| crystal | symmetry | case | method | remark | result |
|---|---|---|---|---|---|
| Os2PdCoP2 | Pmc21 | - | ML-DFT-r2SCAN | - | energy of formation -0.30 eV per atom |
| GeSiAs2 | Pm | - | ML-DFT-r2SCAN | - | electronic permittivity by r2SCAN 7.92 |
| amorphous silicon yttrium oxynitride (Y/(Si+Y) = 0.12, N/(N+O) = 0.05) | - | - | ML-DFT-r2SCAN | a learned potential made the glass | static dielectric constant 5.28 |
| Mg4Ta3Ga | Pmmm | - | ML-DFT-r2SCAN | - | estimated band gap 0.00 eV |
| interface between Y (0001) and NbC (001) (rock salt structure) | - | - | ML-r2SCAN+rVV10 | this method failed a lab check | work of separation 2.81 J/m² |
| LaScO3/Ba0.5Pb0.5HfO3 heterostructure on a (001) LaAl0.75Y0.25O3 substrate | - | - | an ML model of a dielectric-dependent hybrid with spin–orbit coupling | this method failed a lab check | hole barrier from the first layer into the second -0.50 eV |
| amorphous silicon aluminum boron strontium oxynitride (Al/(Si+Al+B+Sr) = 0.12, B/(Si+Al+B+Sr) = 0.09, Sr/(Si+Al+B+Sr) = 0.09, N/(N+O) = 0.9) | - | - | ML-r2SCAN with HSE06's shift | a learned potential made the glass; this method failed a lab check | estimated Tauc gap 4.41 eV |
| KGaS2O8 | P4/ncc | - | ML-DFT-HSE06 | - | electronic permittivity 2.45 |
| Fe10O11 | P-1 | (100) slab, from the bulk band edges | ML-r2SCAN+U | - | ionization potential 4.43 eV |
| AlSc on an a-ZrO2 substrate, with 7 O/nm² at the interface | - | - | ML-DFT-r2SCAN | a learned potential made the glass | unrelaxed work of separation 3.62 J/m² |
| Tl3La2AcS6 | C2/m | - | ML-r2SCAN+rVV10 | - | mean electron mass 1.34 electron masses |
| Ra3GaSb3 | Cmce | (111) slab | ML-DFT-r2SCAN | - | ionization potential 2.98 eV |
| RuP2 (010)/La2O2Se (0001) stack, lattice match 2 | - | - | ML-r2SCAN+rVV10 with HSE06 band edges | - | valence offset (film less substrate) 0.35 eV |
| P-3m1 ZrSe2(0001) on R-3 La4Ti3O12(0001) | - | - | ML-r2SCAN+rVV10 | this method failed a lab check | work of separation 0.42 J/m² |
| Y5AlW10N14 | Pmc21 | - | ML-DFT-r2SCAN | - | energy of formation -1.07 eV per atom |
| ScAu/H-terminated diamond (111) | - | - | ML-DFT-r2SCAN | - | interface energy 0.11 J/m² |